Properties predicted by machine learning for possibly hypothetical materials (not simulated directly):

With ML-r²SCAN+rVV10, we obtain for a BAs(110) [F-43m]/LiPb(01-12) [R-3m] junction (remark: this method failed a lab check) an ideal work of separation of 1.1 J/m².